Machine-learning estimates, not calculations

Al2O3 [R-3c], Fe migration by the vacancy mechanism, corundum, on Al's site, paired with a vacancy of Al, charge -1; estimated r²SCAN; migration barrier: 2.77 eV